Machine-learning estimates, not calculations

surrogate r²SCAN+rVV10 predicts that P-31m Ta2N(10-10) on R-3m KTbS2(10-14) (remark: this method failed a lab check: work of separation) has a work of separation of 1.7 J/m².
surrogate r²SCAN+rVV10 gives trigonal Li2ZrF6(10-11) deposited on orthorhombic MgTi2O5(001) a work of separation of 0.8 J/m².
surrogate r²SCAN+rVV10 predicts that P21/m TaS3(10-2) on I41md NbP(001) has a work of separation of 2.7 J/m².
surrogate r²SCAN+rVV10 predicts that CsCl-type TbMg(100) deposited on orthorhombic CaSnO3(001) (remark: this method failed a lab check: work of separation) has a work of separation of 3.6 J/m².
surrogate r²SCAN+rVV10 gives orthorhombic Ag2GeS3(100) deposited on rhombohedral SrZrN2(10-14) a work of separation of 0.9 J/m².
surrogate r²SCAN+rVV10 gives Im-3m Cr(111) on Pm-3m LaPb3(100) a work of separation of 2.1 J/m².
surrogate r²SCAN+rVV10 gives Ce(111) deposited on NiSi(011) (remark: this method has passed no lab check, and failed one on pairs that react) a work of separation of 3.3 J/m².
surrogate r²SCAN+rVV10 predicts that In(101) deposited on Mg-ended MgB2(0001) (remark: this method has passed no lab check, and failed one on pairs that react) has a work of separation of 1.4 J/m².
surrogate r²SCAN+rVV10 gives trigonal HfTe2(0001) deposited on hexagonal AuSn(10-11) a work of separation of 0.6 J/m².
surrogate r²SCAN+rVV10 gives Fddd TiGe2(010) on Fm-3m InTe(111) a work of separation of 1.2 J/m².
surrogate r²SCAN+rVV10 predicts that Pt(111) deposited on B-ended YB2(0001) (remark: this method has passed no lab check, and failed one on pairs that react) has a work of separation of 5 J/m².
surrogate r²SCAN+rVV10 predicts that hexagonal AlB2(10-11) deposited on hexagonal C(0001) has a work of separation of 0.4 J/m².